Estimates for ideal, clean interfaces

Q: What does ML-r²SCAN+rVV10 give for a film of Ho2O2Se (0001) on Bi2Ti4O11 (20-1)?
A: The work of separation W_sep is 0.83 J m-2.

Q: What does ML-r²SCAN+rVV10 give for a film of Rh (110) on Si3Ge (110) [diamond structure (100)] (remark: this method failed a lab check: work of separation)?
A: The work of separation W_sep is 5.07 J m-2.